compound & space group & method & R(633 nm) [%] \\
\hline
Al$_3$V$_2$ & Immm & ML-r²SCAN & 51.4 \\
Sr$_2$NiGePt & Fm$\bar{3}$m & ML-r²SCAN & 51.0 \\
Cd$_3$La$_2$Y & P4/mmm & ML-r²SCAN & 57.0 \\
Ba4PdAu3 & Pmm2 & ML-r²SCAN & 43.3 \\
Ga$_3$Pd$_2$RhMg$_3$ & P$\bar{6}$2m & ML-r²SCAN & 68.3 \\
Sr2MgBSn2 & Ibam & ML-r²SCAN & 45.1 \\
IrRh$_2$ & Immm & ML-r²SCAN & 80.8 \\
GaTiGe & P4/nmm & ML-r²SCAN & 49.8 \\
ZnIr$_2$Sc$_4$ & R$\bar{3}$m & ML-r²SCAN & 46.8 \\
YAu & Cmcm & ML-r²SCAN & 63.8 \\
RhSiCuGe & Amm2 & ML-r²SCAN & 51.3 \\
CuRe$_2$Ti$_3$ & P4/mmm & ML-r²SCAN & 53.5 \\